All results below come from a machine-learned surrogate that estimates what the named method would give; none is a calculation or measurement. Some random noise has been added.

The ML-predicted HSE result for the association energy for neutral pair from neutral constituents (energy cost of separating the pair) of the Bi_{S}–N_{S} pair in 2H-MoS2 (P63/mmc, #194) is about 0.13 eV.
Our ML-predicted HSE estimate of the complex binding energy (energy cost of separating the pair) for neutral defects for the phosphorus–lithium complex (P_Ga–Li_Ga) in alpha-gallium(III) nitride is about 4.10 eV.
For reference, the ML-predicted HSE binding energy (positive if they attract) (between neutral defects) for the (Sb_In–Sb_In) defect complex in bixbyite In2O3 (Ia-3) is -0.4 eV.
The complex binding energy (energy cost of separating the pair) for neutral defects that ML-predicted HSE assigns to a cadmium–manganese defect pair (Cd(Ga)–Mnᵢ) in monoclinic Ga₂O₃ is 4.07 eV.
In the case of S on O's site next to Y on Si's site in α-quartz SiO2 (P3221), the Eb (isolated defects minus complex) for neutral pair from neutral constituents from ML-predicted HSE is 1.2 eV.
According to ML-predicted HSE, the binding energy (positive if they attract) (between neutral defects) for Hf on Ga's site next to Te on P's site in zinc-blende GaP (F-43m) equals 0.4 eV.
